Ca2CoMoO6 (space group P-1); ML-r2SCAN+U; mean electron effective mass 2.49 m_e
Mn3Bi4(1 3 1) surface (space group C2/m); ML-RPBE; adsorption energy of OH by RPBE -0.18 eV
RbKCaMnBr2Cl4 (space group P-1); ML-r2SCAN+rVV10; formation energy -2.12 eV/atom
NbSnPd2Se9 (space group Fm-3m); ML-r2SCAN+rVV10; estimated band gap 0.00 eV
Y2Mn9Ni3Ge12 (space group P6/mmm); ML-r2SCAN, quasi-harmonic to first order; mean linear thermal expansion at 300 K by r2SCAN 14.3 10⁻⁶/K
Rb2Co(SeO4)2·2H2O (space group P-1); ML-r2SCAN+U and HSE06; electronic permittivity 2.52
monolayer MoS2 supported on TiC (100); ML-r2SCAN+rVV10 with HSE06 band edges (remark: this method failed a lab check); electron barrier 0.49 eV
GeGaSe3 (space group P-31m), paired Ga-on-Se and Se-on-Ga antisites, charge: 0; ML-r2SCAN+rVV10; energy to exchange two nearby atoms 3.55 eV